Surrogate-model predictions

ML-predicted HSE06 predicts that the (B(Hf)–Ta(Hf)) defect complex in monoclinic hafnium oxide (space group P2_1/c) has a complex binding energy (B(Hf)^1- + Ta(Hf)^0 -> (B(Hf)-Ta(Hf))^1-, energy released on pairing) of 0.32 eV.

ML-estimated HSE06 gives Ga on O's site next to Zn on Al's site in α-Al2O3 (space group R-3c) a complex binding energy (neutral pair from neutral constituents, energy released on pairing) of 3.6 eV.

ML-HSE06 predicts that the (Al(C)–N(i)) defect complex in 4H-silicon carbide has a complex binding energy (neutral pair from neutral constituents, energy released on pairing) of 1.41 eV.

ML-predicted HSE06 gives interstitial Cu next to interstitial F in diamond cubic Si (space group Fd-3m) a complex binding energy (Cu(i)^1+ + F(i)^1- -> (Cu(i)-F(i))^0, energy released on pairing) of 0.86 eV.

ML-estimated HSE06 predicts that the (C(Ga)–K(i)) defect complex in beta-gallium oxide (space group C2/m) has a complex binding energy (neutral pair from neutral constituents, energy released on pairing) of 0.81 eV.

ML-HSE06 gives the (Li(Ga)–C(i)) defect complex in GaN (gallium nitride) a complex binding energy (Li(Ga)^1- + C(i)^1+ -> (Li(Ga)-C(i))^0, energy released on pairing) of 3.59 eV.

surrogate HSE06 gives Ca on Si's site next to interstitial Cu in alpha-quartz SiO2 (space group P3221) a complex binding energy (Ca(Si)^1- + Cu(i)^1+ -> (Ca(Si)-Cu(i))^0, energy released on pairing) of 2.72 eV.